# Estimates from a network trained on simulations for known or invented materials (not simulated directly)

We ran ML-r²SCAN+rVV10 on glassy HfO2-Y2O3-ZrO2-ZnO (molar ratio 40:14.3:27.4:18.3) (remark: a learned potential made the glass) and found that its ρ is 6.97 g/cm3.
We ran ML-r²SCAN+rVV10 on glassy ZrO2-Al2O3-Sc2O3 (molar ratio 86.4:6.8:6.8) (remark: a learned potential made the glass) and found that its ρ is 5.12 g/cm3.
When amorphous Nb58Ge42 oxide is calculated with ML-r²SCAN+rVV10 (remark: a learned potential made the glass), the ρ is 3.93 g/cm3.
We ran ML-r²SCAN+rVV10 on amorphous Ta53Si24Mo15Ga8 oxide (remark: a learned potential made the glass) and found that its ρ is 5.62 g/cm3.
We ran ML-r²SCAN+rVV10 on amorphous Ge25Ti5Te50S20 (remark: a learned potential made the glass) and found that its ρ is 4.74 g/cm3.
When glassy Si0.66Ba0.34O0.66N0.66 is calculated with ML-r²SCAN+rVV10 (remark: a learned potential made the glass), the ρ is 3.97 g/cm3.
When amorphous Ge37Sb28S35 is calculated with ML-r²SCAN+rVV10 (remark: a learned potential made the glass), the ρ is 4.55 g/cm3.
When glassy SiO2-ZnO-Nb2O5 (molar ratio 48.4:41.8:9.9) is calculated with ML-r²SCAN+rVV10 (remark: a learned potential made the glass), the ρ is 3.72 g/cm3.
When amorphous Fe65Co23Ta4W8 is calculated with ML-DFT (r2SCAN) (remark: a learned potential made the glass), the ρ is 9.70 g/cm3.
We ran ML-r²SCAN+rVV10 on glassy Te54Si31Ge15 (remark: a learned potential made the glass) and found that its ρ is 4.50 g/cm3.
We ran ML-r²SCAN+rVV10 on glassy Ta2O5-SiO2-TiO2 (molar ratio 49.3:40.3:10.4) (remark: a learned potential made the glass) and found that its ρ is 5.89 g/cm3.
When amorphous Fe72Ni15Nb13 is calculated with ML-DFT (r2SCAN) (remark: a learned potential made the glass), the ρ is 8.05 g/cm3.
When glassy Te46S44As6Se4 is calculated with ML-r²SCAN+rVV10 (remark: a learned potential made the glass), the ρ is 4.32 g/cm3.
We ran ML-r²SCAN+rVV10 on glassy In2O3-SiO2-WO3-SnO2 (molar ratio 57.5:28.3:7.9:6.3) (remark: a learned potential made the glass) and found that its ρ is 6.14 g/cm3.
When glassy Ta2O5-TiO2-CaO (molar ratio 41.8:44:14.2) is calculated with ML-r²SCAN+rVV10 (remark: a learned potential made the glass), the ρ is 6.35 g/cm3.
We ran ML-r²SCAN+rVV10 on glassy SiO2-Al2O3-Y2O3 (molar ratio 83.7:11.6:4.7) (remark: a learned potential made the glass) and found that its ρ is 2.58 g/cm3.
When amorphous Si60Te22Ta18 oxide is calculated with ML-r²SCAN+rVV10 (remark: a learned potential made the glass), the ρ is 4.03 g/cm3.
When amorphous Ge30Hf46Se19S5 is calculated with ML-r²SCAN+rVV10 (remark: a learned potential made the glass), the ρ is 9.99 g/cm3.
When amorphous Ti80Ca20 oxide is calculated with ML-r²SCAN+rVV10 (remark: a learned potential made the glass), the ρ is 3.76 g/cm3.
We ran ML-r²SCAN+rVV10 on glassy HfO2-SiO2-Sc2O3-P2O5 (molar ratio 69.6:19.9:8.3:2.2) (remark: a learned potential made the glass) and found that its ρ is 7.10 g/cm3.
When glassy Ta2O5-TiO2-Al2O3 (molar ratio 54.8:41.3:4) is calculated with ML-r²SCAN+rVV10 (remark: a learned potential made the glass), the ρ is 6.63 g/cm3.
We ran ML-r²SCAN+rVV10 on glassy Te93Ag7 (remark: a learned potential made the glass) and found that its ρ is 6.08 g/cm3.
When glassy Ti0.79Al0.14Ba0.07O0.78N0.72 is calculated with ML-r²SCAN+rVV10 (remark: a learned potential made the glass), the ρ is 4.20 g/cm3.
We ran ML-r²SCAN+rVV10 on amorphous Al37Hf33Ti30 oxide (remark: a learned potential made the glass) and found that its ρ is 5.82 g/cm3.